Task: estimate the ML-r2SCAN+rVV10 result for Ce₂ThN₄ in P2₁ (temperature: 300 K).
Answer: heat-capacity-weighted anharmonic linewidth-to-frequency ratio in percent 2.5

Task: estimate the ML-r²SCAN result for a neutral In vacancy in NaInO2 in R-3m (In-rich).
Answer: formation energy before relaxation 10 eV